formula	space group	system	functional	remark	result
Ge2Sb2Se7	P63mc	-	ML-HSE06 + SOC	-	CBM effective mass 0.36 m_0
monoclinic La<sub>4</sub>InAl	C2/m, No. 12	-	ML-r2SCAN	-	formation enthalpy -0.36 eV/atom
triclinic C<sub>12</sub>H<sub>6</sub>F<sub>2</sub>P<sub>2</sub>O<sub>2</sub>	P-1, No. 2	-	ML-r2SCAN+rVV10	-	effective hole mass 5.2 m_0
Mg8Sr8Ga15F	C2	-	ML-HSEsol	-	estimated band gap 0.00 eV
amorphous Se52Ta35Al13 oxynitride with 24% N	-	-	an ML model of a learned potential	-	mass density (ρ) 5.12 g cm⁻³
B<sub>0.52</sub>Zr<sub>0.48</sub>O<sub>0.567</sub>N<sub>0.782</sub> glass	-	-	ML-r2SCAN with HSE06's shift	a learned potential made the glass; this method failed a lab check	estimated optical band gap E<sub>g</sub> from the Tauc plot 3.34 eV
tetragonal dicalcium germanate	I4/mmm, No. 139	-	ML-r2SCAN	-	low-frequency dielectric constant 21.4
HgSe5	P3221	-	ML-r2SCAN	-	estimated band gap 1.14 eV
triclinic Y<sub>4</sub>Zr<sub>3</sub>Cu<sub>3</sub>SbIr	P1, No. 1	point defect V<sub>Y</sub><sup>0</sup>, at the Y-rich extreme	ML-r2SCAN	-	E<sub>form</sub> 2.49 eV
orthorhombic magnesium orthogermanate	Cmc2<sub>1</sub>, No. 36	-	ML-r2SCAN	-	low-frequency dielectric constant 15.8
In4Au4Al	P-3	-	ML-r2SCAN	-	plasma frequency 5.80 eV
amorphous Ti48Se38S14	-	-	ML-r2SCAN with HSE06's shift	a learned potential made the glass; this method failed a lab check	estimated optical band gap E<sub>g</sub> from the Tauc plot 2.35 eV